| Crystal | Symmetry | Method | Remark | Result |
|---|---|---|---|---|
| Ti2Pd on GaAs (100) | - | ML-r2SCAN with HSE06 band edges | this method failed a lab check | electron barrier height 0.51 eV |
| BaTi(AlO3)2 | R-3 | ML-r2SCAN | - | r2SCAN high-frequency relative permittivity 3.41 |